{"compound": "(110) tetragonal Li₂VF₆ surface", "space_group": "No. 136", "method": "ML-r²SCAN+U", "VBM depth below vacuum [eV]": 7.35}
{"compound": "Si₀.₉₂Ti₀.₀₅Y₀.₀₃O₁.₁₈₆N₀.₅₃₃ glass", "method": "ML-r2SCAN", "remark": "a learned potential made the glass", "formation energy [eV per atom]": -2.27}
{"compound": "Al0.4375Ga0.5625Sb/In0.375Al0.625As0.75Sb0.25 on InP(001)", "method": "ML-HSE06+SOC", "remark": "this method failed a lab check", "ΔE_v (Al₀.₄₃₇₅Ga₀.₅₆₂₅Sb relative to In₀.₃₇₅Al₀.₆₂₅As₀.₇₅Sb₀.₂₅) [eV]": 0.69}
{"compound": "monoclinic CuHg₂InSe₄", "space_group": "No. 8", "system": "point defect Znᵢ", "method": "an ML model of the study of a defect (r²SCAN+rVV10, against HSE06's band edges)", "remark": "further charges may be stable", "mid-gap defect formation energy in the most favourable chemical-potential limit [eV]": 0.80}
{"compound": "NaCaF3", "space_group": "Pnma", "system": "S on F's site", "method": "ML-HSE06", "remark": "further charges may be stable", "(0/-) charge transition level above the VBM [eV]": 4.89}
{"compound": "monolayer PbI2 on RhTe2", "method": "ML-r²SCAN+rVV10 with HSE06 band edges", "remark": "this method failed a lab check", "E_c − E_F at the interface [eV]": 0.78}
{"compound": "RuP₂(010) on a SrY₂O₄(001) substrate", "method": "ML-r²SCAN+rVV10 with HSE06 band edges", "ΔE_v (RuP₂ relative to SrY₂O₄) [eV]": 2.00}
{"compound": "C11b TaNi₂", "system": "Ni–Ta exchange defect, charge: 0", "method": "ML-r2SCAN", "E_f (close antisite pair) [eV]": 2.71}
{"compound": "Cr2Hf3", "space_group": "Cmcm", "system": "(131) surface", "method": "ML-r2SCAN", "work function Φ [eV]": 3.82}
{"compound": "monoclinic Lu₃IrO₇", "space_group": "No. 11", "system": "T = 300 K", "method": "ML-r2SCAN", "monoisotopic lattice thermal conductivity [W m-1 K-1]": 3.2}
{"compound": "orthorhombic KBe₄P₃", "space_group": "No. 63", "method": "ML-HSE06, on the structure from r²SCAN+rVV10", "ε_∞ (HSE06)": 7.08}
{"compound": "orthorhombic Zr₂SiN₄", "space_group": "No. 19", "method": "ML-r²SCAN+rVV10", "heat of formation [eV per atom]": -1.64}
{"compound": "La₀.₄₁Zr₀.₃Hf₀.₂₉O₁.₄₉N₀.₂₀₃ glass", "method": "ML-r2SCAN", "remark": "a learned potential made the glass", "DC dielectric constant": 23.9}
{"compound": "Ge₄Te₉₆ glass", "method": "ML-r²SCAN with HSE06's shift", "remark": "a learned potential made the glass; this method failed a lab check", "estimated Tauc band gap [eV]": 0.48}
{"compound": "Tb2Ru3In", "space_group": "R-3m", "method": "ML-r2SCAN", "remark": "4f levels left out", "estimated E_gap [eV]": 0.00}
{"compound": "monolayer GaTe on Ni(111)", "method": "ML-r²SCAN+rVV10 with HSE06 band edges", "remark": "this method failed a lab check", "E_c − E_F at the interface [eV]": 0.70}
{"compound": "TlC₂H₃O₃ in bilayer form", "method": "ML-r²SCAN+rVV10", "remark": "this method failed a lab check", "work of separation [J m⁻²]": 0.301}
{"compound": "moëloite (Pb₆Sb₆S₁₇)", "method": "ML-HSE06", "high-frequency dielectric constant": 9.6}
{"compound": "CuMgCrTe3", "space_group": "P3m1", "method": "ML-r²SCAN+rVV10", "bulk modulus K [GPa]": 60}
{"compound": "Rb2CeBiSe4", "space_group": "P2/m", "method": "ML-r²SCAN+rVV10", "conduction-band effective mass [m_0]": 0.46}
{"compound": "rhombohedral Ba₃Sc₄O₉", "space_group": "No. 166", "system": "point defect K_{Ba}", "method": "ML-r²SCAN with HSE06 band edges", "remark": "further charges may be stable", "(0/-) charge transition level above the VBM [eV]": 0.56}
{"compound": "Mg3TiSn2O6", "space_group": "Cm", "method": "ML-r2SCAN", "bulk modulus K [GPa]": 99}
{"compound": "tetragonal Sc₄PdAl₃", "space_group": "No. 123", "method": "ML-r2SCAN", "heat of formation [eV per atom]": -0.58}
{"compound": "trigonal Hf₆Te₂As₃Se₄", "space_group": "No. 156", "method": "ML-r²SCAN+rVV10", "ω_p [eV]": 2.77}
{"compound": "tetragonal ordered Hf₂Ga₂.₅In₀.₅", "space_group": "No. 83", "method": "ML-r2SCAN", "estimated E_gap [eV]": 0.00}
{"compound": "triclinic CaLaCe₂Ge₂Cl₄", "space_group": "No. 2", "method": "ML-r²SCAN+rVV10", "heat of formation [eV per atom]": -1.95}
{"compound": "Zr3Ir on 6H-SiC(000-1)", "method": "ML-r2SCAN", "areal energy density of the interface [J m⁻²]": 0.59}
{"compound": "29B₂O₃·49TiO₂·21.9ZnO glass", "method": "ML-r²SCAN+rVV10", "remark": "a learned potential made the glass", "Young's modulus [GPa]": 80}
{"compound": "54ZnO·23SiO₂·19GeO₂·4WO₃ glass", "method": "ML-r2SCAN", "remark": "a learned potential made the glass", "DC dielectric constant": 9.3}
{"compound": "orthorhombic LiTiVO₄", "space_group": "No. 74", "method": "ML-r2SCAN", "estimated E_gap [eV]": 0.29}
{"compound": "tetragonal Cu₂MoS₄", "space_group": "No. 111", "system": "point defect N_{S}", "method": "ML-r²SCAN+rVV10 with HSE06 band edges", "remark": "further charges may be stable", "(0/-) charge transition level above the VBM [eV]": 0.87}
{"compound": "monoclinic Mo₂W₂C₃", "space_group": "No. 12", "system": "neutral point defect V_{W}, at the W-rich extreme", "method": "ML-r2SCAN", "formation energy [eV]": 1.48}